Machine-learned estimates follow: all values approximate what the named method would give, and none is a calculation or measurement. Some random noise has been added.

For the complex formed when one Cu atom in an interstitial position joins the GaV complex in diamond-cubic germanium (#227), the ML-estimated HSE capture energy (drop in energy on adding one neutral interstitial to the neutral cluster) is 3.32 eV.
Property: total vacancy-dopant binding energy; system: a vacancy decorated with two C on adjacent substitutional sites in diamond cubic Si (Fd-3m) (remark: all defects neutral); ML-estimated HSE value: 1.0 eV.
This section concerns a single Cu interstitial trapped by a dopant-vacancy complex of composition Bi2V in diamond cubic Si (Fd-3m) (remark: all defects neutral), whose binding energy of the added interstitial in ML-estimated HSE is 2.6 eV.
In the ML-estimated HSE description of a cluster of one Te and two Ga substituted next to a vacancy in germanium, the total binding energy (fully separated minus clustered, neutral charge states throughout) is 3.7 eV.
The ML-estimated HSE functional places the binding energy (energy released on pairing) for neutral pair from neutral constituents for Ti on Ge's site next to interstitial Na in diamond-cubic Ge (Fd-3m) at 0.44 eV.
Question: For the complex formed when a single Co interstitial joins a vacancy whose nearest neighbours include four Se in diamond cubic Si (Fd-3m), what is the incremental binding energy (separate cluster and interstitial minus the combined complex, all neutral) in ML-estimated HSE? Answer: 0.31 eV.
With the ML-estimated HSE functional, the binding energy (positive if they attract) (between neutral defects) for Nb<sub>Ge</sub>-Sr<sub>Ge</sub> in germanium works out to about 2.79 eV.
Entry for O_Si-Ruᵢ in zinc-blende SiGe (atomically ordered alloy): ML-estimated HSE pairing energy (isolated defects minus complex) for neutral defects = 1.7 eV.
Within ML-estimated HSE, the total binding energy (fully separated minus clustered, neutral charge states throughout) for a cluster of four P substituted next to a vacancy in Ge (germanium) comes to 5.9 eV.
Method: ML-estimated HSE; property: interstitial binding energy (relative to the existing neutral cluster and a distant neutral interstitial, positive if bound); structure: the defect in α-Ge made by adding one Pd atom in an interstitial position to the Sb4V cluster; value: 1.5 eV.
We report the ML-estimated HSE binding energy E_b (energy cost of separating the pair) for neutral pair from neutral constituents for substitutional Ba neighboring Ru in an interstitial position in Ge as 2.3 eV.
The ML-estimated HSE value of the total binding energy (fully separated minus clustered, neutral charge states throughout) for the SNV cluster in α-germanium is about 4.02 eV.
Here the interstitial detachment energy (cost of moving the added interstitial far from the cluster, all species neutral) for the Zr_i defect attached to the vacancy-dopant cluster AsV in Si is given by ML-estimated HSE as about 3.2 eV.
